## orthorhombic K2Sn2Ge2PdN4 (Pccn)
ML-DFT-r2SCAN results
heat of formation: -0.2 eV/atom